Formula	Theory	Remark	Ideal work of separation (W_sep) [J m-2]
cubic NaF (100)/trigonal MgBr2 (0001) interface	ML-r²SCAN+rVV10	this method failed a lab check	0.2
P4/mmm FePt(101) on Pm-3m LaPb3(110)	ML-r²SCAN+rVV10	this method failed a lab check	2.2
cubic TiC (100)/tetragonal CuGaSe2 (101) interface	ML-r²SCAN+rVV10	this method failed a lab check	0.8
tetragonal KN3 (001)/orthorhombic CaPtO3 (011) interface	ML-r²SCAN+rVV10	this method failed a lab check	1.1
cubic PdAs2 (110)/rhombohedral BaNiF6 (11-20) interface	ML-r²SCAN+rVV10	this method failed a lab check	1.0
hexagonal Ru7B3 (0001)/orthorhombic Mo2C (010) interface	ML-r²SCAN+rVV10	this method failed a lab check	5.4
Fm-3m Fe3Si(110) on P42/mnm V8N(110)	ML-r²SCAN+rVV10	this method failed a lab check	4.8
I4/mcm Ta2B(101) on I4/m Nb5Te4(110)	ML-r²SCAN+rVV10	this method failed a lab check	2.2
orthorhombic Sr2Ta2O7 (010)/NaTbS2 (10-14) [R-3m] interface	ML-r²SCAN+rVV10	this method failed a lab check	0.8
Im-3m Na(100) on I4/mcm Zr2Si(101)	ML-r²SCAN+rVV10	this method failed a lab check	1.0
orthorhombic Ni2Si (101)/hexagonal AuSn (10-11) interface	ML-r²SCAN+rVV10	this method failed a lab check	2.5
cubic GeTe (100)/cubic VFeSb (100) interface	ML-r²SCAN+rVV10	this method failed a lab check	2.0